- GaNi₂As₂F₁₇ [Imma, #74]: ML-r²SCAN vibrational free energy (100 K) 59.4 meV/atom
- Ag₂Sc₂ThS₆ [P3̄1m, #162]: ML-r²SCAN vibrational free energy (100 K) 27.6 meV/atom
- Ba5Ca3Te8 [R-3m]: ML-r²SCAN+rVV10 vibrational free energy (100 K) 8.2 meV/atom
- Cs₂SnGeAs₄ [I4̄2m, #121]: ML-r²SCAN+rVV10 vibrational free energy (100 K) 14.0 meV/atom
- CsInF₄ [Pc, #7]: ML-r²SCAN vibrational free energy (100 K) 34.1 meV/atom
- Mn₃AuN [Pm3̄m, #221]: ML-r²SCAN vibrational free energy (100 K) 43.4 meV/atom
- Ca₂InTaO₆ [P2₁/c, #14]: ML-r²SCAN vibrational free energy (100 K) 59.4 meV/atom
- Na3P4 [Fdd2]: ML-r²SCAN+rVV10 vibrational free energy (100 K) 34.4 meV/atom
- Zr₃TeSe₈ [R3̄m, #166]: ML-r²SCAN+rVV10 vibrational free energy (100 K) 19.4 meV/atom
- InAuS₄ [P2/c, #13]: ML-r²SCAN vibrational free energy (100 K) 33.7 meV/atom
- Ba₁₆SrCa₇Ga₁₆As₃₂ [P1̄, #2]: ML-r²SCAN+rVV10 vibrational free energy (100 K) 18.4 meV/atom
- CsPO3 [Cmce]: ML-r²SCAN vibrational free energy (100 K) 75.9 meV/atom
- NdBi₂O₄Br [P4/mmm, #123]: ML-r²SCAN vibrational free energy (100 K) 41.0 meV/atom
- EuCrO₄ [I4₁22, #98]: ML-r²SCAN+U vibrational free energy (100 K) 64.4 meV/atom
- Ca₄Ti₅Cr₄Ir₆CN₂ [R3̄m, #166]: ML-r²SCAN vibrational free energy (100 K) 39.1 meV/atom
- CaAlSnRhF₁₂ [R3̄, #148]: ML-r²SCAN vibrational free energy (100 K) 55.9 meV/atom
- NdSi₃O₆ [C2/c, #15]: ML-r²SCAN vibrational free energy (100 K) 88.3 meV/atom
- Ba₃AgSbO₆ [R3̄c, #167]: ML-r²SCAN vibrational free energy (100 K) 42.6 meV/atom
- ScZnHgAs₃ [Pcca, #54]: ML-r²SCAN+rVV10 vibrational free energy (100 K) 19.2 meV/atom
- CoC₄N₂H₄Cl₂ [Cmmm, #65]: ML-r²SCAN+rVV10 vibrational free energy (100 K) 175.8 meV/atom
- Mn₉Be₄Ni₃P₄ [R3, #146]: ML-r²SCAN vibrational free energy (100 K) 48.5 meV/atom
- CrNbOsAl [P-1]: ML-r²SCAN vibrational free energy (100 K) 37.7 meV/atom
- K₂MgSiS₄ [I4̄2m, #121]: ML-r²SCAN+rVV10 vibrational free energy (100 K) 38.9 meV/atom
- Sr₄LiZnBi₂Sb₂ [Cmc2₁, #36]: ML-r²SCAN+rVV10 vibrational free energy (100 K) 12.3 meV/atom